Machine-learning estimates, not calculations

ML-estimated HSE06 gives the 1NN complex of one P atom in place of a host O atom with an interstitial F atom in monoclinic HfO2 a neutral complex dissociation energy of 3.09 eV.

ML-HSE06 predicts that a complex of Na at an Al site and Zn in place of one Al atom in theta-Al2O3 has a binding energy (positive if they attract) (Na_Al(-1) + Zn_Al(-1) → Na_Al–Zn_Al(-2)) of -0.08 eV.

ML-predicted HSE06 predicts that a nearest-neighbor pair of interstitial carbon and fluorine at a carbon site in 4H-SiC has a neutral binding energy of 4.99 eV.